A fitted model's guesses

crystal  method  Schottky barrier Φn [eV]
Cu(111) on LaScO3(100) (orthorhombic perovskite structure)  ML-r²SCAN+rVV10 with HSE06 band edges  2.4
Co(0001)/β-gallia-structured Ga2O3(100)  ML-r²SCAN+rVV10 with HSE06 band edges  0.5
Rh(001)/InTaO4(010)  ML-r²SCAN+rVV10 with HSE06 band edges  2.0
Nb(110) on PbF2(111) (fluorite structure)  ML-r²SCAN+rVV10 with HSE06 band edges  2.2
Sr(111)/α-silicon nitride-structured Si3N4(0001)  ML-r²SCAN+rVV10 with HSE06 band edges  3.3
Ta(110)/SnO2(100)  ML-r²SCAN+rVV10 with HSE06 band edges  -0.5
Ga(010) on BN(110) (zinc blende structure)  ML-r²SCAN+rVV10 with HSE06 band edges  2.7
Cu3Au(111)/LiYF4(112)  ML-r²SCAN+rVV10 with HSE06 band edges  4.4